compound	space group	case	functional	remark	result
CsHfF5	No. 64	Cs self-interstitial	ML-DD-RSH-CAM	further charges may be stable	transition level above valence band (+1/0) 8.97 eV
RbAlS2	No. 71	(1 1 2) face, from the bulk band edges	ML-r2SCAN+rVV10	-	ionization potential 5.71 eV